Estimates, from a fitted model

# ML-estimated Debye temperature θ_D [kelvin]; ML-estimated room-temperature thermal conductivity [W m⁻¹ K⁻¹]
Zn(SbSe<sub>2</sub>)<sub>2</sub>, 173 0.85
SrGa<sub>0.14</sub>Al<sub>0.86</sub>Ge, 270 10.6
Nd<sub>2</sub>(CuAs)<sub>5</sub>, 277 14.1
Li3As2, 359 2.79
HfNiP<sub>2</sub>, 409 16.3
Mo<sub>4</sub>Ge<sub>20</sub>O, 395 6.7
Ho<sub>17</sub>O<sub>15</sub>, 361 16.4
VInCoPd, 257 5.7
CaPdBi<sub>0.2</sub>Sn<sub>0.8</sub>, 226 17.4
CoRuVSn0.2Si0.8, 389 5.7
NiB<sub>4</sub>, 891 40.6
NiNa<sub>3</sub>, 192 56
BaFeS<sub>3</sub>, 250 1.33
LuMnGe, 294 3.06
LiFeGe, 352 4.10
LiMg<sub>2</sub>Ge, 418 12.8
FePb, 206 7.8
La<sub>2</sub>CN<sub>2</sub>O<sub>2</sub>, 289 4.31
Au<sub>0.96</sub>Mo<sub>0.04</sub>, 157 69
Nb<sub>20.4</sub>Ru<sub>5.68</sub>Fe<sub>0.02</sub>Ge<sub>3.9</sub>, 409 13.6
TaInS, 267 9.8
Ti<sub>2</sub>AlC<sub>0.3</sub>N<sub>0.7</sub>, 719 25.8
EuV<sub>2</sub>Nb<sub>4</sub>, 248 11.6
Y4MgRh (F-43m), 233 1.08
Ce2S5, 296 1.79
Zr<sub>0.65</sub>Nb<sub>0.35</sub>, 183 13.9
Pd<sub>0.92</sub>Al<sub>0.08</sub> (No. 225), 278 48.2
HfSiO0.92S0.08, 482 17.1
Sr<sub>2</sub>YSbO<sub>6</sub>, 484 3.14
HoB<sub>2</sub>Ru, 486 8.2
Ti6V7Al16, 573 13.5
SrLaMgN<sub>4</sub>, 405 2.61